Estimates for ideal, clean interfaces

P6₃/mmc GaS(0001)/P4₃2₁2 Y₂Ge₂O₇(100)
functional: ML-estimated r2SCAN+rVV10
work of separation: 0.3 J/m²

P6₃/mmc Na₃As(0001)/P-6m2 GaSe(0001)
functional: ML-estimated r2SCAN+rVV10
work of separation: 0.3 J/m²

Fm-3m Au(111)/Cmcm VB(010)
functional: ML-estimated r2SCAN+rVV10
work of separation: 3.58 J/m²

Cmcm FeAl₆(001)/Pm-3m VTc(111)
functional: ML-estimated r2SCAN+rVV10
work of separation: 4.69 J/m²

6H SiC(10-10)/Fm-3m MgO(100)
functional: ML-estimated r2SCAN+rVV10
work of separation: 1.36 J/m²

R-3m PtTe(0001)/P6₃mc BeO(10-10)
functional: ML-estimated r2SCAN+rVV10
remark: this method failed a lab check: work of separation
work of separation: 0.32 J/m²

Im-3m W(111) on P63/mmc C(0001)
functional: ML-estimated r2SCAN+rVV10
work of separation: 0.99 J/m²

P63/mmc Tm(0001) on Pm-3m ZrIr3(111)
functional: ML-estimated r2SCAN+rVV10
work of separation: 4.17 J/m²

P21/m Ir4Si5(10-1) on Fd-3m NdMg2(111)
functional: ML-estimated r2SCAN+rVV10
work of separation: 3.05 J/m²

P-3m1 SnS₂(0001)/P4mm PbTiO₃(210)
functional: ML-estimated r2SCAN+rVV10
work of separation: 0.34 J/m²

Pm-3m YZn(110)/Pm-3m TiRu(110)
functional: ML-estimated r2SCAN+rVV10
work of separation: 3.4 J/m²

P6/mmm TaB₂(10-12)/F-43m LiAlSi(110)
functional: ML-estimated r2SCAN+rVV10
remark: this method failed a lab check: work of separation
work of separation: 2.49 J/m²

P6₂22 TaGe₂(0001)/Pm-3m BaZrO₃(100)
functional: ML-estimated r2SCAN+rVV10
remark: this method failed a lab check: work of separation
work of separation: 1.56 J/m²

R-3c AlF3(01-12) on I4/mmm Sr4P2O(001)
functional: ML-estimated r2SCAN+rVV10
work of separation: 0.7 J/m²

I4₁md NbP(103)/P-3m1 HfTe₂(0001)
functional: ML-estimated r2SCAN+rVV10
work of separation: 0.44 J/m²

P6₃/mmc Sr(0001)/Fd-3m NdPt₂(100)
functional: ML-estimated r2SCAN+rVV10
work of separation: 2.2 J/m²

Pnnm FeSe2(010) on P42/mnm Bi2MgO6(110)
functional: ML-estimated r2SCAN+rVV10
work of separation: 1.29 J/m²

Fd-3m LuIr₂(111)/P-3m1 CaI₂(0001)
functional: ML-estimated r2SCAN+rVV10
remark: this method failed a lab check: work of separation
work of separation: 0.49 J/m²

Fm-3m HfC(100)/R-3 Y₆WO₁₂(11-20)
functional: ML-estimated r2SCAN+rVV10
remark: this method failed a lab check: work of separation
work of separation: 1.04 J/m²

I4₁/amd Sn(110)/P2₁3 RhSi(111)
functional: ML-estimated r2SCAN+rVV10
work of separation: 2.42 J/m²

F-43m BN(100)/Cmcm DyCl₃(001)
functional: ML-estimated r2SCAN+rVV10
work of separation: 0.71 J/m²

Pnma TiB(101)/P4/nmm TaMoN(001)
functional: ML-estimated r2SCAN+rVV10
work of separation: 2.99 J/m²

Pmn2₁ Cu₂MgSiS₄(010)/I4/mcm SrS₂(100)
functional: ML-estimated r2SCAN+rVV10
work of separation: 0.9 J/m²

Pb(111) deposited on OsO₂(110) (rutile structure)
functional: ML-estimated r2SCAN+rVV10
remark: this method has passed no lab check, and failed one on pairs that react
work of separation: 1.36 J/m²